## Mg3ZnO4 in Fmmm, (111) surface
ML-r²SCAN results
valence band maximum below the vacuum level: 4.95 eV

## In0.125Al0.125Ga0.75As/Al0.8125Ga0.1875As on GaAs(110)
ML-HSE06 with spin–orbit coupling results
remark: this method failed a lab check
valence band discontinuity ΔE$_v$ (positive if higher in In$_{0.125}$Al$_{0.125}$Ga$_{0.75}$As): 0.47 eV

## AuRhF6 in R-3, interstitial Rh
ML-r2SCAN with HSE06 band edges results
remark: further charges may be stable
(0/-) CTL above the VBM: 1.52 eV

## tetragonal PS$_4$Sc$_4$ in I4/m, #87
ML-r2SCAN+rVV10 results
shear modulus: 57 GPa

## BaP2F12 in P21
ML-r2SCAN+rVV10 results
B$_0$: 20.2 GPa

## cubic Rh$_2$Se$_4$Zn in Fd$\bar{3}$m, #227, vanadium-on-Zn substitution
ML-r2SCAN with HSE06 band edges results
remark: further charges may be stable
(+/0) CTL above the VBM: 0.78 eV

## monoclinic BCs$_3$O$_{12}$Se$_3$ in P2$_1$/c, #14, (100) surface
ML-RPBE results
O adsorption energy (RPBE): 3.45 eV

## monoclinic Hf$_2$ScTe$_4$ in C2/m, #12
ML-r²SCAN results
predicted energy gap: 0.00 eV